Crystal & Space group & Case & Method & Remark & Result \\
\hline
Pt$_3$Sn(111) bonded to B-terminated HfB$_2$(0001) & - & - & ML-r2SCAN+rVV10 & this method failed a lab check & work of separation 3.55 J/m² \\
VTe$_2$–monolayer BiOCl interface & - & - & ML-r2SCAN+rVV10 & - & unrelaxed work of separation 0.22 J/m² \\
Fr$_2$ZnH$_4$ (francium zinc hydride) & Pnma & - & ML-DFT-HSE06 & - & predicted band gap 4.69 eV \\
Mg2GaSbN4 & Pmn21 & Se on Sb's site & ML-r2SCAN with HSE06 band edges & further charges may be stable & transition level above valence band (+1/0) 2.44 eV \\